# Output of a DFT surrogate for possibly hypothetical materials (not first-principles results)

formula, symmetry, functional, m_h* [mₑ]
rhombohedral Br₁₈Ca₃IK₁₂Li, R3̄c, ML-r2SCAN+rVV10, 7.3